Predictions of a model fitted to DFT for possibly hypothetical materials (not first-principles results):

According to ML-r2SCAN+rVV10 shifted to the HSE06 gap, As5 Hg6 N2 O11 (space group R-3, No. 148) has a refractive index at a wavelength of 589 nm of 2.33.
At the ML-r2SCAN shifted to the HSE06 gap level, Cu4 Fe1 S7 Si2 (space group C2, No. 5) shows a refractive index at a wavelength of 589 nm of 2.85.
At the ML-r2SCAN shifted to the HSE06 gap level, As2 K1 Li1 Na1 Sm1 (space group I-4, No. 82) shows a refractive index at a wavelength of 589 nm of 3.59.
According to ML-r2SCAN+rVV10 shifted to the HSE06 gap, C4 F9 K1 O3 S1 (space group P1, No. 1) has a refractive index at a wavelength of 589 nm of 1.48.
At the ML-r2SCAN+rVV10 shifted to the HSE06 gap level, Ge1 Pb3 Pd2 S2 Se4 (space group Fdd2, No. 43) shows a refractive index at a wavelength of 589 nm of 4.47.
At the ML-r2SCAN+U shifted to the HSE06 gap level, Co1 H1 S8 Se3 (space group Pnma, No. 62) shows a refractive index at a wavelength of 589 nm of 2.96.
At the ML-r2SCAN+rVV10 shifted to the HSE06 gap level, SrBe2Se3 (space group Immm) shows a refractive index at a wavelength of 589 nm of 2.50.
According to ML-r2SCAN+U+rVV10 shifted to the HSE06 gap, CsCrI3 (space group C2/c) has a refractive index at a wavelength of 589 nm of 2.08.
According to ML-r2SCAN shifted to the HSE06 gap, Cu3 Li1 S2 (space group Ibam, No. 72) has a refractive index at a wavelength of 589 nm of 2.78.
At the ML-r2SCAN+rVV10 shifted to the HSE06 gap level, C7H16Bi6O3 (space group I4/mmm, No. 139) shows a refractive index at a wavelength of 589 nm of 2.76.
At the ML-r2SCAN+rVV10 shifted to the HSE06 gap level, K5Ag3F8 (space group R-3m) shows a refractive index at a wavelength of 589 nm of 1.55.
According to ML-r2SCAN shifted to the HSE06 gap, Er3 Rb1 S7 Sn1 (space group P6_3, No. 173) has a refractive index at a wavelength of 589 nm of 2.48.